At the ML-r2SCAN level, a-Al-B-Ta (33 at.% B and 4 at.% Ta, balance Al) (remark: a learned potential made the glass; the modulus is about 15% above a fully relaxed glass's) shows a modulus of elasticity of 133 GPa. At the ML-r²SCAN+rVV10 level, melt-quenched amorphous Se-Ca-As (26 at.% Ca and 23 at.% As, balance Se) (remark: a learned potential made the glass) shows a modulus of elasticity of 27 GPa. At the ML-r²SCAN+rVV10 level, amorphous Al73Si15B12 oxide (remark: a learned potential made the glass) shows a modulus of elasticity of 127 GPa. At the ML-r²SCAN+rVV10 level, melt-quenched amorphous silicon hafnium aluminum oxide (Hf/(Si+Hf+Al) = 0.29, Al/(Si+Hf+Al) = 0.28) (remark: a learned potential made the glass) shows a modulus of elasticity of 98 GPa. According to ML-r²SCAN+rVV10, melt-quenched amorphous SiInON (37.4 at.% Si, 1.6 at.% In, 28.7 at.% O and 32.3 at.% N) (remark: a learned potential made the glass) has a modulus of elasticity of 166 GPa. At the ML-r²SCAN+rVV10 level, amorphous La39H61 at 1.706 g/cm³ (remark: a learned potential made the glass) shows a modulus of elasticity of 46 GPa. According to ML-r²SCAN+rVV10, melt-quenched amorphous Se-Ge-Sb-Te (35 at.% Ge, 13 at.% Sb and 4 at.% Te, balance Se) (remark: a learned potential made the glass) has a modulus of elasticity of 25 GPa. According to ML-r²SCAN+rVV10, melt-quenched amorphous AlLaON (43.4 at.% Al, 3.3 at.% La, 20.3 at.% O and 33.1 at.% N) (remark: a learned potential made the glass) has a modulus of elasticity of 191 GPa. According to ML-r²SCAN+rVV10, amorphous Si56Ba34B10 oxynitride with 50% N (remark: a learned potential made the glass) has a modulus of elasticity of 70 GPa. According to ML-r²SCAN+rVV10, melt-quenched amorphous C-In-H (37 at.% In and 6 at.% H, balance C, density 3.063 g/cm³) (remark: a learned potential made the glass) has a modulus of elasticity of 249 GPa. According to ML-r²SCAN+rVV10, melt-quenched amorphous boron hafnium aluminum oxide (Hf/(B+Hf+Al) = 0.35, Al/(B+Hf+Al) = 0.2) (remark: a learned potential made the glass) has a modulus of elasticity of 100 GPa. According to ML-r²SCAN+rVV10, melt-quenched amorphous TiSe$_{9}$ (remark: a learned potential made the glass) has a modulus of elasticity of 14 GPa. At the ML-r²SCAN+rVV10 level, melt-quenched amorphous indium tantalum lanthanum oxide (Ta/(In+Ta+La) = 0.41, La/(In+Ta+La) = 0.11) (remark: a learned potential made the glass) shows a modulus of elasticity of 98 GPa. At the ML-r2SCAN level, a-Fe-Pd-Hf (33 at.% Pd and 8 at.% Hf, balance Fe) (remark: a learned potential made the glass; the modulus is about 15% above a fully relaxed glass's) shows a modulus of elasticity of 110 GPa. At the ML-r²SCAN+rVV10 level, amorphous Ge54As13Se33 (remark: a learned potential made the glass) shows a modulus of elasticity of 42 GPa. At the ML-r²SCAN+rVV10 level, melt-quenched amorphous magnesium niobium oxide (Mg$_{0.96}$Nb$_{0.04}$O$_{1.06}$) (remark: a learned potential made the glass) shows a modulus of elasticity of 124 GPa. At the ML-r²SCAN+rVV10 level, melt-quenched amorphous hafnium yttrium silicon oxide (Y/(Hf+Y+Si) = 0.38, Si/(Hf+Y+Si) = 0.04) (remark: a learned potential made the glass) shows a modulus of elasticity of 132 GPa. At the ML-r²SCAN+rVV10 level, amorphous Mn73W27 oxide (remark: a learned potential made the glass) shows a modulus of elasticity of 48 GPa. According to ML-r²SCAN+rVV10, melt-quenched amorphous As-Se-Mg (32 at.% Se and 22 at.% Mg, balance As) (remark: a learned potential made the glass) has a modulus of elasticity of 33 GPa. According to ML-r²SCAN+rVV10, melt-quenched amorphous tin silicon hafnium gallium oxide (Si/(Sn+Si+Hf+Ga) = 0.25, Hf/(Sn+Si+Hf+Ga) = 0.22, Ga/(Sn+Si+Hf+Ga) = 0.06) (remark: a learned potential made the glass) has a modulus of elasticity of 109 GPa. At the ML-r²SCAN+rVV10 level, melt-quenched amorphous C:H (19 at.% H, density 2.822 g/cm³) (remark: a learned potential made the glass) shows a modulus of elasticity of 580 GPa. According to ML-r²SCAN+rVV10, melt-quenched amorphous hafnium silicon zirconium lutetium oxide (Si/(Hf+Si+Zr+Lu) = 0.18, Zr/(Hf+Si+Zr+Lu) = 0.18, Lu/(Hf+Si+Zr+Lu) = 0.18) (remark: a learned potential made the glass) has a modulus of elasticity of 124 GPa. At the ML-r²SCAN+rVV10 level, amorphous Zr44Ge33Ba23 oxide (remark: a learned potential made the glass) shows a modulus of elasticity of 78 GPa. At the ML-r²SCAN+rVV10 level, melt-quenched amorphous yttrium titanium aluminum boron oxide (Ti/(Y+Ti+Al+B) = 0.2, Al/(Y+Ti+Al+B) = 0.06, B/(Y+Ti+Al+B) = 0.05) (remark: a learned potential made the glass) shows a modulus of elasticity of 115 GPa.